Surrogate-model predictions

R-3 MgPSe3(0001) on Fddd SrN6(001) was studied in ML-predicted r²SCAN+rVV10, where its work of separation per unit area equals 0.16 J/m².
Within ML-predicted r²SCAN+rVV10, the Mo(110)/calcium hexaboride-structured YB6(111) interface (remark: this method has passed no lab check, and failed one on pairs that react) is found to have an interface separation energy of 3.63 J/m².
B1 HoN(100) grown on polar orthorhombic ZrO2(110) was studied in ML-predicted r²SCAN+rVV10, where its work of separation per unit area equals 1.73 J/m².
cubic antiperovskite K3OI(100) grown on rhombohedral Sb2Te3(0001) was studied in ML-predicted r²SCAN+rVV10, where its work of separation per unit area equals 0.65 J/m².
Cu3Au-type NbIr3(100) grown on cubic AlP(100) was studied in ML-predicted r²SCAN+rVV10 (remark: this method failed a lab check: work of separation), where its work of separation per unit area equals 4.29 J/m².
cubic BaMoO3(100) grown on tetragonal BaSrTi2O6(110) [perovskite (100)] was studied in ML-predicted r²SCAN+rVV10 (remark: this method failed a lab check: work of separation), where its work of separation per unit area equals 2.9 J/m².
hexagonal Pt2Ge(11-21) grown on orthorhombic Ca2SnO4(010) was studied in ML-predicted r²SCAN+rVV10 (remark: this method failed a lab check: work of separation), where its work of separation per unit area equals 1.76 J/m².
Within ML-predicted r²SCAN+rVV10, cubic K2SnCl6(111) grown on trigonal BaZnO2(10-10) is found to have a work of separation per unit area of 0.55 J/m².